Estimates, from a fitted model

For each compound: ML-estimated stiffness coefficient C44 [GPa]; ML-estimated Debye θ [K]
CsBr0.54Cl0.46: 8.3 155
CdFe4O7: 63 492
Cu0.3Fe0.7: 76 370
Mo3In4.3Te2.7: 28.8 190
Li0.75CoS0.16O1.84: 42.9 463
Cu0.89Au0.11: 73 309
BaIrSeO6: 29.2 310
V4Zn7Cd: 71 363
Ta0.85W0.15: 84 272
Ag0.88Sb0.12 (Fm-3m): 31.4 192
Cd2Ge: 26.4 231
Cs2MgO2: 9.6 211
YbGe3: 52 292
Ce3B10C4Pt29: 53 231
GaAsS4: 21.4 239
Fe2Sb4SO10: 18.4 273